Formula  Space group  Case  Theory  Antisite pair formation energy (nearby sites) [eV]
InAl3N4  Pmn2_1, no. 31  interchange of one Al atom and one In atom, charge: 0  ML-r2SCAN  0.3
CaSiAs2  I-42d, no. 122  interchange of one Ca atom and one Si atom, charge: 0  ML-r2SCAN  2.8
ScMgPd  P-62m, no. 189  interchange of one Pd atom and one Mg atom, charge: 0  ML-r2SCAN  0.9
Cr9In3Fe4Pd2  Pm-3n, no. 223  interchange of one Cr atom and one In atom, charge: 0  ML-r2SCAN  0.6
Y2SiO5  Pnnm  Y and Si on each other's sites, charge: 0  ML-r2SCAN  4.4
Na4Mg5Ta2WO15  I-4  Na and W on each other's sites, charge: 0  ML-r2SCAN  4.2
AgPTe2  I-42d, no. 122  interchange of one Ag atom and one P atom, charge: 0  ML-r2SCAN+rVV10  1.0
MgAg4Al  Amm2, no. 38  interchange of one Ag atom and one Al atom, charge: 0  ML-r2SCAN  0.0
SrAu6Sn3Hf  P-6m2, no. 187  interchange of one Hf atom and one Sn atom, charge: 0  ML-r2SCAN  0.9
Si2OS3  Cm  S and O on each other's sites, charge: 0  ML-r2SCAN+rVV10  0.7
KGa2VO6  C2/c  V and K on each other's sites, charge: 0  ML-r2SCAN  4.5
LaGe2  Cmcm  Ge and La on each other's sites, charge: 0  ML-r2SCAN  3.3